Estimates, from a fitted model

For each compound: ML-estimated volume per atom [Å³]; ML-estimated bulk modulus [GPa]; ML-estimated Debye θ [K]; ML-estimated thermal conductivity [W/m·K]; ML-estimated polycrystalline shear modulus [gigapascals]
BH₅C₅BrOF₄ is 12.25 8.2 203 1.37 4.2
Fe₄Ir₁₂Mg₅Y₅P₆ is 15.96 174 299 4.63 71
H₆In₅N₂Sb is 17.08 27.0 212 2.37 15
TaRb₃S₄ is 32.4 17.3 152 0.94 7.3
AlAgHg2O4 is 14.34 93 210 2.67 25
Co₁₁Se₂ is 12.24 146 365 13.8 60
V₃HgKF₃S₃ is 16.99 58 282 1.73 31
Zr(CrO4)2 is 14.56 53 368 3.86 28